Rough figures, taken from calculations and perturbed at random

Task: estimate the approximate HSE06 hybrid DFT result for a Nb-on-Hf substitution next to a Hf vacancy defect in monoclinic HfO₂ (remark: the host may rearrange around Nb_Hf–v_Hf(+1); Nb_Hf–v_Hf can rearrange into a lower defect; the host may rearrange around v_Hf(0)).
Answer: binding energy (positive if they attract) (Nb_Hf(+1) + v_Hf(0) → Nb_Hf–v_Hf(+1)) 0.53 eV